Values estimated by a neural network for known or invented materials (not simulated directly)

At the ML-r2SCAN with HSE06's shift level, amorphous Ge47In25Ba28 (remark: a learned potential made the glass; this method failed a lab check) shows an estimated Tauc gap of 1.13 eV. At the ML-r2SCAN with HSE06's shift level, amorphous Y0.43Ca0.34B0.23OxNy (N/(N+O) = 0.11) (remark: a learned potential made the glass; this method failed a lab check) shows an estimated Tauc gap of 4.29 eV. According to ML-r2SCAN with HSE06's shift, amorphous Hf0.86Sr0.14O1.86 (remark: a learned potential made the glass; this method failed a lab check) has an estimated Tauc gap of 5.52 eV. According to ML-r2SCAN with HSE06's shift, amorphous B0.43Si0.29Y0.28O1.645 (remark: a learned potential made the glass; this method failed a lab check) has an estimated Tauc gap of 6.66 eV. According to ML-r2SCAN with HSE06's shift, amorphous B0.34Ti0.26Zr0.24La0.16O1.75 (remark: a learned potential made the glass; this method failed a lab check) has an estimated Tauc gap of 4.45 eV. At the ML-r2SCAN with HSE06's shift level, amorphous Sn0.37Zn0.37In0.26O1.5 (remark: a learned potential made the glass; this method failed a lab check) shows an estimated Tauc gap of 2.09 eV. At the ML-r2SCAN with HSE06's shift level, amorphous Si0.89La0.11OxNy (N/(N+O) = 0.62) (remark: a learned potential made the glass; this method failed a lab check) shows an estimated Tauc gap of 4.75 eV. According to ML-r2SCAN with HSE06's shift, amorphous As18Ge15P10Te57 (remark: a learned potential made the glass; this method failed a lab check) has an estimated Tauc gap of 0.60 eV. According to ML-r2SCAN with HSE06's shift, amorphous Sn36Te64 (remark: a learned potential made the glass; this method failed a lab check) has an estimated Tauc gap of 0.34 eV. At the ML-r2SCAN with HSE06's shift level, amorphous Al0.48Ti0.36Ta0.1Zr0.06O1.81 (remark: a learned potential made the glass; this method failed a lab check) shows an estimated Tauc gap of 4.29 eV. At the ML-r2SCAN with HSE06's shift level, amorphous Al0.79Bi0.11Ba0.1O1.45 (remark: a learned potential made the glass; this method failed a lab check) shows an estimated Tauc gap of 4.51 eV. At the ML-r2SCAN with HSE06's shift level, amorphous Ge0.74Zn0.11Te0.08W0.07O1.96 (remark: a learned potential made the glass; this method failed a lab check) shows an estimated Tauc gap of 4.46 eV. According to ML-r2SCAN with HSE06's shift, amorphous Ga23Se50Te27 (remark: a learned potential made the glass; this method failed a lab check) has an estimated Tauc gap of 0.90 eV. According to ML-r2SCAN with HSE06's shift, amorphous As16S7Se18Te59 (remark: a learned potential made the glass; this method failed a lab check) has an estimated Tauc gap of 0.68 eV. At the ML-r2SCAN with HSE06's shift level, amorphous Si79N19Zr2 oxide (remark: a learned potential made the glass; this method failed a lab check) shows an estimated Tauc gap of 5.73 eV. According to ML-r2SCAN with HSE06's shift, amorphous As17Se46Te37 (remark: a learned potential made the glass; this method failed a lab check) has an estimated Tauc gap of 0.89 eV. At the ML-r2SCAN with HSE06's shift level, amorphous Hf0.51Al0.38Si0.11O1.81 (remark: a learned potential made the glass; this method failed a lab check) shows an estimated Tauc gap of 5.78 eV. According to ML-r2SCAN with HSE06's shift, amorphous Si0.69Ba0.21Hf0.1OxNy (N/(N+O) = 0.6) (remark: a learned potential made the glass; this method failed a lab check) has an estimated Tauc gap of 4.00 eV. According to ML-r2SCAN with HSE06's shift, amorphous As9Si30Te61 (remark: a learned potential made the glass; this method failed a lab check) has an estimated Tauc gap of 1.10 eV. At the ML-r2SCAN with HSE06's shift level, amorphous Zr54Ba35Si11 oxide (remark: a learned potential made the glass; this method failed a lab check) shows an estimated Tauc gap of 5.30 eV. According to ML-r2SCAN with HSE06's shift, amorphous Si0.76Al0.19B0.05O1.88 (remark: a learned potential made the glass; this method failed a lab check) has an estimated Tauc gap of 7.08 eV. According to ML-r2SCAN with HSE06's shift, amorphous Nb0.53Ta0.31Y0.16O2.34 (remark: a learned potential made the glass; this method failed a lab check) has an estimated Tauc gap of 4.34 eV. According to ML-r2SCAN with HSE06's shift, amorphous As9Ge16Se66Si9 (remark: a learned potential made the glass; this method failed a lab check) has an estimated Tauc gap of 1.77 eV. At the ML-r2SCAN with HSE06's shift level, amorphous Al47Zr41Ta12 oxide (remark: a learned potential made the glass; this method failed a lab check) shows an estimated Tauc gap of 5.12 eV.